Estimates, from a fitted model

Columns: ML-estimated shear wave velocity [km/s]; ML-estimated total thermal conductivity [W m⁻¹ K⁻¹]; ML-estimated formation enthalpy [eV per atom]; ML-estimated linear coefficient of thermal expansion [10⁻⁶/K]; ML-estimated T_m [kelvins]
Sn0.9Bi0.1Te is 1.9, 2.3, -0.30, 18.9, 927
Gd12Fe5Bi is 1.7, 2.6, -0.23, 14.0, 1199
K8Zn13.1Ag4.9Sb28 is 1.8, 1.8, -0.24, 20.7, 831
Y2Be6Te3O6 is 3.1, 5.6, -2.36, 11.6, 1751
Ba3Sb2 is 1.7, 0.9, -1.19, 17.7, 1617
BrF is 1.2, 1.3, -0.58, 45.7, 250
ZrNb2 (P6422, hexagonal) is 1.8, 15, -0.05, 7.5, 2028
Ag2NS is 1.5, 2.4, 0.30, 18.6, 739
Mg2.93Y0.07Sb2 is 2.0, 1.5, -0.51, 22.0, 1262
NiLa2Te4 is 1.9, 0.9, -1.31, 15.4, 1514
K5SiAs3 is 1.9, 1.0, -0.58, 30.4, 1025
Ba0.92Ni4Sb8.69Sn3.31 is 2.4, 14, -0.33, 13.5, 1099
La2As7Ag9Co3 is 2.0, 5.3, -0.34, 18.2, 1225
SrCr2Y2O7 is 4.1, 2.7, -3.21, 9.0, 2382
Cd2SiAs4Sn (I-4, tetragonal) is 2.3, 3.3, -0.17, 5.6, 1044
Ag2AlF5 is 1.8, 1.4, -2.50, 17.8, 871
Zr2AlC0.5N0.5 is 4.3, 22, -1.01, 7.3, 2308
Cu0.61Ag0.39InTe2 is 1.7, 1.8, -0.31, 8.3, 1010
Sn0.1Zr0.9O2 is 3.8, 4.2, -3.61, 7.3, 2382
Zr0.72Ti0.28 is 2.4, 17, -0.05, 6.9, 1709
Co0.92Cr0.08N is 3.3, 22, -0.04, 8.9, 1397
ZnKNi2Sb2 is 2.1, 26, -0.33, 21.9, 1065
Cr2SeN (P63/mmc, hexagonal) is 3.2, 7.4, -0.60, 10.2, 1705
Ge0.87Mn0.03Mg0.02Sb0.08Te is 1.8, 1.1, -0.21, 14.8, 799
ZnFe1.87Ga0.13O4 is 3.6, 7.2, -1.79, 7.9, 1685
LiNa2(PH2)3 is 2.6, 2.0, -0.26, 27.8, 521
Rh2ZnC is 2.8, 22, -0.24, 10.3, 1503
CrSnTe3 is 1.6, 1.2, -0.31, 12.7, 1003
ZrNi2ZnP2 is 3.3, 3.9, -0.86, 11.3, 1493
TaV2Ge is 2.8, 14, -0.35, 8.2, 2135
N4C is 2.2, 6.6, 0.64, 38.7, 325
HgAg4Si2Se7 is 1.5, 0.24, -0.33, 9.0, 990